Estimates, from a fitted model

# ML-estimated θ_D [K]; ML-estimated energy of formation [eV atom⁻¹]; ML-estimated atomic volume [Å³]; ML-estimated bulk modulus B [GPa]; ML-estimated thermal conductivity k [W/(cm K)]
TaPdS5, 225, -0.68, 20.0, 32.2, 0.064
Fe12Se, 393, -0.04, 12.42, 141, 0.163
Yb2CoMo6, 271, 0.00, 17.15, 174, 0.187
Cr3Sb2, 298, -0.06, 17.58, 80, 0.0364
HoW, 200, 0.12, 22.0, 106, 0.194
Al2(MnSi)3, 579, -0.32, 13.01, 133, 0.0468
V0.13Ta0.87, 251, -0.01, 17.58, 191, 0.333
HfCoB, 466, -0.69, 11.95, 212, 0.215
Mn2.261V0.399Rh5B2, 372, -0.43, 12.27, 222, 0.122
SmPdAs2, 264, -1.0, 19.82, 98, 0.086
Mn2.15Ir4.8Ni0.2B2, 314, -0.35, 12.25, 262, 0.117
Hf5WC6, 543, -0.9, 12.07, 264, 0.199
YB4Al, 838, -0.57, 10.31, 175, 0.489
LaAl4CuBi2, 259, -0.35, 23.0, 66, 0.167
TaMnTe2, 161, -0.42, 23.9, 40.7, 0.0299
MnSnRh, 261, -0.39, 18.56, 103, 0.107
Hf5SiAu, 259, -0.51, 19.83, 140, 0.112
CeAlCu4, 298, -0.27, 15.79, 100, 0.205
CeCo2B2C, 500, -0.53, 11.09, 184, 0.104
SrCu2As1.8Sb0.2, 238, -0.59, 19.32, 64, 0.126
SrCo2, 237, 0.11, 18.01, 74, 0.132
LiMgF3, 634, -3.6, 9.81, 85, 0.068
Dy5(SiBi)2 (Cmce), 225, -0.9, 26.2, 67, 0.0153
Ho3CdGa6Ni5, 292, -0.58, 16.53, 105, 0.192